Rough figures, taken from calculations and perturbed at random

compound & space group & case & functional & remark & result \\
\hline
wurtzite ZnO & P63mc & Ga occupying one Zn site and Mg occupying one Zn site on neighbouring sites & approximate HSE06 & - & binding energy (positive if they attract) (between neutral defects) 0.14 eV \\
zinc-blende InP & - & nearest-neighbor pair of tin at an indium site and magnesium in place of one indium atom & approximate HSE06 & - & binding energy with pair and constituents neutral 2.14 eV \\
beta-Ga2O3 & - & F_O substitutional defect and the Hf-on-Ga substitution side by side & approximate HSE06 & - & binding energy (positive if they attract) (F_O(+1) + Hf_Ga(+1) → F_O–Hf_Ga(+2)) -0.71 eV \\
polar orthorhombic HfO2 & - & 1NN complex of the C-on-O substitution with the Ta_Hf substitutional defect & approximate HSE06 & - & binding energy (attraction positive) for C_O(+2) + Ta_Hf(+1) → C_O–Ta_Hf(+3) 0.39 eV \\
zinc-blende GaAs & - & B_Ga-Cu_Ga pair & approximate HSE06 & - & pair binding energy at total charge -2 0.09 eV \\
α-quartz SiO2 & - & Ga on Si's site next to interstitial Li & approximate HSE06 & Ga_Si–Li_i can rearrange into a lower defect & defect-pair binding energy for Ga_Si(-1) + Li_i(+1) → Ga_Si–Li_i(0) 1.44 eV \\
bixbyite In2O3 & - & Mo occupying one In site paired with substitutional Si on the In site at nearest-neighbour distance & approximate HSE06 & - & binding energy (positive if they attract) (Fermi level at the host's own trapped hole's level) -0.57 eV \\
hexagonal GaN & - & vacancy on the Ga sublattice next to an interstitial F atom & approximate HSE06 & v_Ga–F_i can rearrange into a lower defect; F_i can rearrange into a lower defect & complex binding energy for total charge +1 3.41 eV \\
3C-SiC & - & 1NN complex of Al on the Si sublattice with substitutional C on the Si site & approximate HSE06 & Al_Si(0) may not be converged & pair binding energy for a Fermi level at the valence band's top 0.05 eV \\
diamond (C) & - & extra H atom between lattice sites directly beside a single H interstitial & approximate HSE06 & - & binding energy (positive if they attract) (between neutral defects) 2.3 eV \\
HfSiO4 & I41/amd & La at a site normally held by Hf adjacent to an interstitial H atom & approximate HSE06 & - & defect-pair binding energy for La_Hf(0) + H_i(+1) → La_Hf–H_i(+1) 0.24 eV \\
cubic BAs & F-43m & arsenic substituting for boron next to substitutional carbon on the arsenic sublattice & approximate HSE06 & As_B–C_As(+1) can rearrange into a lower defect; As_B–C_As can rearrange into a lower defect & binding energy (Fermi level at mid-gap) 1.91 eV \\
zinc-blende AlAs & - & Be at an Al site next to Si at an Al site & approximate HSE06 & - & binding energy (positive if they attract) (Be_Al(-1) + Si_Al(+1) → Be_Al–Si_Al(0)) 0.52 eV \\